Surrogate-model predictions (not first-principles results).

Crystal  Space group  System  Theory  Remark  Result
amorphous Fe₂₈B₄₁Co₂₀Ta₁₁  -  -  ML-r2SCAN  a learned potential made the glass; the modulus is about 15% above a fully relaxed glass's  modulus of elasticity 228 GPa
trigonal AlAsO₄(0001)/tetragonal HfO₂(101) interface  -  -  ML-r2SCAN+rVV10 with HSE06 band edges  -  VBO (film − the substrate) -1.2 eV
amorphous Hf₀.₈₈Sr₀.₁₂O₀.₅₇₈N₀.₈₆₈  -  -  ML-r2SCAN+rVV10  a learned potential made the glass  mass density 9.3 g/cc
C₁₀H₁₅N₅O₄  #4  (001) slab, from the bulk band edges  ML-r2SCAN  -  valence band maximum below the vacuum level 5.9 eV
CdMg₂O₃  #164  (10-11) slab, from the bulk band edges  ML-HSE06  -  valence band maximum below the vacuum level 5.9 eV
In₀.₅₆₂₅Al₀.₀₆₂₅Ga₀.₃₇₅As/CdSe heterostructure grown on GaSb(001)  -  -  ML-HSE06 + SOC  this method failed a lab check  CBO (second layer − the first layer) 0.2 eV
CaYGe12Ru8  I-42m  -  ML-r2SCAN  -  bulk elastic modulus 156 GPa
Sr₀.₅Pb₀.₅SnO₃/Ba₀.₅Sr₀.₅Zr₀.₂₅Hf₀.₇₅O₃ heterostructure grown on LaGa₀.₅Sc₀.₅O₃(001)  -  -  an ML model of a dielectric-dependent hybrid + SOC  this method failed a lab check  VBO (first layer − the second layer) 0.9 eV